Estimates from a network trained on simulations for real and hypothetical materials (not calculations).

We ran ML-r2SCAN+rVV10 with HSE06 band edges on the In(101)–scheelite-type LiYF4(101) interface and found that its electron barrier is 3.6 eV. When NiSi on α-Ga2O3(11-20) is calculated with ML-r2SCAN, the interface energy is -0.8 J/m². When the lutetium magnesium vanadium telluride Lu2MgVTe4 (P4/mmm) is calculated with ML-HSE06, the estimated band gap is 0.0 eV. When the V3Si–AlAs(110) interface is calculated with ML-r2SCAN, the interface energy is 1.2 J/m². We ran ML-r2SCAN on the interchange of one Ba atom and one Eu atom in barium radium europium oxide BaRa2Eu6O12 (R3m) (charge: 0) and found that its energy to exchange two nearby atoms is 1.1 eV. When an Al atom occupying a Zn lattice site (Al_Zn) in ZnSiN2 (Pna2_1) is calculated with ML-r2SCAN with HSE06 band edges (remark: further charges may be stable), the transition level above valence band (+1/0) is 4.8 eV. We ran ML-r2SCAN+rVV10 on Cs2Rb4InSbBr12 (P2_1/c) and found that its formation energy is -1.6 eV per atom. We ran ML-r2SCAN+rVV10 with HSE06 band edges on the Si2CN4(100)/AgYTe2(001) interface, coincidence cell 2 and found that its valence offset (film less substrate) is -2.2 eV. When ML PdS2/Ni(100) is calculated with ML-r2SCAN+rVV10, the unrelaxed work of separation is 2.7 J/m². When the Mg-K-Fe compound MgKFe4 (F-43m) is calculated with ML-r2SCAN, the estimated band gap is 0.0 eV. When amorphous Mo49La20Ba15Si16 oxide is calculated with ML-r2SCAN with HSE06's shift (remark: a learned potential made the glass; this method failed a lab check), the estimated Tauc gap is 4.3 eV. When the francium selenide Fr2Se2 (Immm) is calculated with ML-HSE06, the estimated band gap is 1.9 eV. When the K-Ni-Zn-Ga compound KNiZnGa4 (P4/mmm) is calculated with ML-PBEsol, the phonon-limited resistivity at 300 K is 19 μΩ cm. We ran ML-r2SCAN+rVV10 with HSE06 band edges on monolayer Bi2Se3 on ZrSiSe (remark: this method failed a lab check) and found that its electron barrier is -0.4 eV. When La2MgMnCr2Sn2O12 (P-1) is calculated with ML-r2SCAN+U, the estimated band gap is 2.1 eV. When the (001) surface of calcium thulium oxide CaTm2O4 (Pnma) (from the bulk band edges) is calculated with ML-HSE06 (remark: 4f levels left out), the ionization energy is 6.7 eV.